# ML estimates (not simulated directly)

## AuGa2/ZnO (10-10) interface
ML-r2SCAN results
interface energy per unit area: 0.67 J m⁻²

## junction between InxAl1−xAs (x = 0.4375) and In0.9375Ga0.0625As0.75P0.25 (substrate: InAs(001))
ML-HSE06 + SOC results
remark: this method failed a lab check
hole barrier from the first layer into the second layer: -0.06 eV